Surrogate-model predictions

At the ML-estimated r2SCAN+rVV10 level, FeSi-type PdGa(100)/tetragonal TiAl(101) shows a work of separation of 3.1 J/m^2.